Estimates, from a fitted model

For each compound: ML-estimated hardness [HV]; ML-estimated melting point [kelvin]
Li3SbO3 | 346 1048
HoVCdS3 | 299 1527
Ta2N0.8084O0.0516 | 1452 2731
Mn2Si2Te3N2O9 | 488 1079
ErTlCr2S5 | 337 1531
ScNbTiVZr | 316 1507
Ti0.66W0.34C | 3458 3102
SmRhSi2 | 649 1859
Sc2Ni2Pd4Ge | 575 1499
Si4Nb5Ag4 | 798 1821
LiNbPd | 342 1358
Cd2.99Y0.01Sb2 | 82 751
MnCr4F14 | 543 1195
Ti0.47W0.53C | 2975 3121
TaNa3O4 | 354 1572
Ca7Li3N2 | 168 947
HoMn2Ge2 | 435 1538
HfNbEr | 199 1857
HgV | 205 1373
PRuRh | 880 1642
Co3ZnC2 | 851 1417
HfZrHoNbC4 | 1898 3193
BaSiSe | 324 1590
YSi2B2 (P4/mbm) | 812 1835
YGa4 | 363 1002
Al0.98Zn0.02 | 118 875
Pt0.93Au0.07 | 114 1839
Mo3B2 | 2219 2695
BaLa5 | 55 1072
CoIn2O4 | 851 2100
CrFeBiO6 | 453 1141
Co2Te2O7 | 812 1250